Estimates for ideal, clean interfaces

interface between La(111) and Sc-terminated ScB₂(0001) / estimated r²SCAN+rVV10 (remark: this method has passed no lab check, and failed one on pairs that react) / ideal work of separation (W_sep): 2.1 J/m²
cubic LaAlO₃(100)/rhombohedral NaLuS₂(10-14) junction / estimated r²SCAN+rVV10 / separation work: 1.6 J/m²
P-31c Ti6O(0001) on Pm-3m TbZn(100) / estimated r²SCAN+rVV10 / separation work: 3.4 J/m²
cubic Cu₃Au(100)/hexagonal Nb₂AlC(0001) junction / estimated r²SCAN+rVV10 / separation work: 4.6 J/m²
I4/mmm CaO2(001) on Fm-3m RbI(100) / estimated r²SCAN+rVV10 / separation work: 0.3 J/m²
P-62m Pt2Ge(10-10) on I4/mmm In(101) / estimated r²SCAN+rVV10 / separation work: 2.3 J/m²
P63/mmc Zn(0001) on P212121 BeO2H2(001) / estimated r²SCAN+rVV10 (remark: this method failed a lab check: work of separation) / separation work: 0.3 J/m²
orthorhombic Co₂Si(100)/α-MoB(001) junction / estimated r²SCAN+rVV10 / separation work: 5.2 J/m²
rhombohedral RbTbS₂(10-14)/M'-GdTaO₄(001) junction / estimated r²SCAN+rVV10 / separation work: 0.7 J/m²
hexagonal HfB₂(0001)/antifluorite Ir₂P(110) junction / estimated r²SCAN+rVV10 / separation work: 5.6 J/m²
tetragonal TaTe₄(100)/fluorite-type PrH₂(111) junction / estimated r²SCAN+rVV10 / separation work: 1.2 J/m²
cubic LaB₆(111)/β-K₂SO₄(100) junction / estimated r²SCAN+rVV10 (remark: this method failed a lab check: work of separation) / separation work: 0.6 J/m²